At the ML-r²SCAN, quasi-harmonic to first order level, Zr21Fe5CoSi14Os21W7 (space group P-62m) shows a mean linear thermal expansion coefficient at 300 K from r2SCAN of 6 ×10⁻⁶ K⁻¹.
At the ML-r²SCAN, quasi-harmonic to first order level, Mg3Os2P2 (space group Cmcm) shows a mean linear thermal expansion coefficient at 300 K from r2SCAN of 10 ×10⁻⁶ K⁻¹.
At the ML-r²SCAN, quasi-harmonic to first order level, TlMnAs3S6 (space group P31c) shows a mean linear thermal expansion coefficient at 300 K from r2SCAN of 20 ×10⁻⁶ K⁻¹.
According to ML-r²SCAN, quasi-harmonic to first order, Ba2SnO4 (space group P21/c) has a mean linear thermal expansion coefficient at 300 K from r2SCAN of 12 ×10⁻⁶ K⁻¹.
At the ML-r²SCAN, quasi-harmonic to first order level, YbCoIn5 (space group R-3m) shows a mean linear thermal expansion coefficient at 300 K from r2SCAN of 16 ×10⁻⁶ K⁻¹.
According to ML-r²SCAN, quasi-harmonic to first order, Sc2PdRu3 (space group R-3m) has a mean linear thermal expansion coefficient at 300 K from r2SCAN of 8 ×10⁻⁶ K⁻¹.
At the ML-r²SCAN, quasi-harmonic to first order level, InVO3 (space group C2) shows a mean linear thermal expansion coefficient at 300 K from r2SCAN of 6 ×10⁻⁶ K⁻¹.
At the ML-r²SCAN, quasi-harmonic to first order level, TiV2O7 (space group Cc) shows a mean linear thermal expansion coefficient at 300 K from r2SCAN of 5 ×10⁻⁶ K⁻¹.
According to ML-r²SCAN, quasi-harmonic to first order, CaHf2Ga6 (space group I41/amd) has a mean linear thermal expansion coefficient at 300 K from r2SCAN of 13 ×10⁻⁶ K⁻¹.
At the ML-r²SCAN, quasi-harmonic to first order level, GaF3 (space group Cmcm) shows a mean linear thermal expansion coefficient at 300 K from r2SCAN of 16 ×10⁻⁶ K⁻¹.
At the ML-r2SCAN meta-GGA level, V18In2Fe2Sn9O39 (space group P-1) shows an average linear thermal expansivity at T = 300 K of 7 ×10⁻⁶ K⁻¹.
At the ML-r²SCAN, quasi-harmonic to first order level, La2ZrO5 (space group C2/c) shows a mean linear thermal expansion coefficient at 300 K from r2SCAN of 7 ×10⁻⁶ K⁻¹.
At the ML-r2SCAN meta-GGA level, Mn3Ir (space group Pm-3m) shows an average linear thermal expansivity at T = 300 K of 11 ×10⁻⁶ K⁻¹.
According to ML-r²SCAN, quasi-harmonic to first order, YSc2Ga (space group Cmcm) has a mean linear thermal expansion coefficient at 300 K from r2SCAN of 11 ×10⁻⁶ K⁻¹.
According to ML-r²SCAN+rVV10, quasi-harmonic to first order, K2HgSnS4 (space group P2_1/c) has a mean linear thermal expansion coefficient at 300 K from r2SCAN of 26 ×10⁻⁶ K⁻¹.
According to ML-r²SCAN, quasi-harmonic to first order, NdBO3 (space group R-3c) has a mean linear thermal expansion coefficient at 300 K from r2SCAN of 5 ×10⁻⁶ K⁻¹.
At the ML-r²SCAN+rVV10, quasi-harmonic to first order level, Sn7Bi5 (space group Cm) shows a mean linear thermal expansion coefficient at 300 K from r2SCAN of 16 ×10⁻⁶ K⁻¹.
According to ML-r²SCAN, quasi-harmonic to first order, Ca8ZnCo3Si8O28 (space group P-4) has a mean linear thermal expansion coefficient at 300 K from r2SCAN of 9 ×10⁻⁶ K⁻¹.
At the ML-r²SCAN, quasi-harmonic to first order level, Y3Sn5Ge3 (space group Cmmm) shows a mean linear thermal expansion coefficient at 300 K from r2SCAN of 16 ×10⁻⁶ K⁻¹.
At the ML-r²SCAN, quasi-harmonic to first order level, Sr3Hf2O7 (space group I4/mmm) shows a mean linear thermal expansion coefficient at 300 K from r2SCAN of 9 ×10⁻⁶ K⁻¹.
At the ML-r²SCAN, quasi-harmonic to first order level, NC (space group Fm-3m) shows a mean linear thermal expansion coefficient at 300 K from r2SCAN of 9 ×10⁻⁶ K⁻¹.
At the ML-r2SCAN meta-GGA level, ferric niobate (space group Pnc2) shows an average linear thermal expansivity at T = 300 K of 6 ×10⁻⁶ K⁻¹.
At the ML-r²SCAN, quasi-harmonic to first order level, magnesium silicon diphosphide (space group I-42d) shows a mean linear thermal expansion coefficient at 300 K from r2SCAN of 4 ×10⁻⁶ K⁻¹.
At the ML-r²SCAN, quasi-harmonic to first order level, Dy2Cr2C3 (space group C2/m) shows a mean linear thermal expansion coefficient at 300 K from r2SCAN of 7 ×10⁻⁶ K⁻¹.